Estimates, from a fitted model

Columns: ML-estimated thermal conductivity [W/(m K)]; ML-estimated shear modulus [gigapascals]; ML-estimated compression modulus [GPa]
Ba3FeTe5 0.75 16 31.8
ZnOs 47.0 110 224
PBrO2 2.77 9 13.4
Al2Zr2O7 3.52 120 203
GeGa2RuO6 4.84 68 162
NbMgSb 9.5 41 86
NiSnPt 19.7 53 172
GdAgC 4.19 47 100